# Predictions of a model fitted to DFT for known or invented materials

## EuZrSe3 [Pnma, No. 62], neutral zirconium vacancy defect, Zr-rich
ML-r2SCAN results
E_f: 4.98 eV

## Ba2FeF6 [P4_2/mnm, No. 136]
ML-r2SCAN+U and HSE06 results
electronic dielectric constant: 2.25

## RhTe2 on Si(001), with segregated In
ML-r2SCAN with HSE06 band edges results
remark: this method failed a lab check
n-type Schottky barrier height: 0.57 eV

## Tl2HgSnBr4 [C2/m]
ML-HSE06 results
estimated band gap: 1.92 eV